Estimates from a network trained on simulations (not simulated directly).

According to ML-r2SCAN + SOC, MnAgBa2S2F2 (P-4m2, #115) has a conduction-band spin-splitting constant α of 0.075 eV Å.
At the ML-DFT (r2SCAN) level, Zn2Ge3S8 (C2/m, #12) shows an ε_ion of 7.
At the ML-DFT (r2SCAN) level, AgPSe2 (R-3, #148) (T = 300 K) shows a median lifetime of heat-carrying phonons of 13 ps.
At the ML-r2SCAN shifted to the HSE06 gap + SOC level, Rb3LaBi2S6 (rubidium lanthanum bismuth sulfide) (C2/m, #12) shows an absorption threshold for vertical transitions at α = 1 μm⁻¹ of 2.5 eV.
At the ML-r2SCAN+U level, YEr3In4O12 (R32, #155) shows a Pugh's ratio B/G of 2.7.
According to ML-DFT (r2SCAN), Ba3As2Ge2 (Immm, #71) has a C_abs/V of a small sphere in water (700–1350 nm) of 9 μm²/μm³.
At the ML-DFT (r2SCAN) level, PtSiGe (Pbca, #61) shows a phonon free energy Fph(100 K) of 33 meV per atom.
According to ML-DFT (r2SCAN), the Ba-Mg-Pd compound Ba8Mg7Pd (R-3m, #166) has a C_abs/V of a small sphere in water (700–1350 nm) of 10 μm²/μm³.
At the ML-DFT (r2SCAN) level, Hg4Ni2Cu (R-3m) shows an imaginary part of the dielectric constant due to interband transitions at 3 eV of 13.
According to ML-r2SCAN+rVV10 and r2SCAN, Sr4In2O (strontium indium oxide) (I4mm, #107) has a magnitude of the hydrostatic piezoelectric coefficient dh of 6.4 pC/N.
At the ML-r2SCAN+rVV10 level, amorphous P80Si20 oxide (remark: a learned potential made the glass) shows a mean cation coordination number of 4.1.
According to ML-DFT (r2SCAN), LaBa3Si2 (lanthanum barium silicide) (C2/m, #12) has an imaginary part of the dielectric constant due to interband transitions at 2 eV of 13.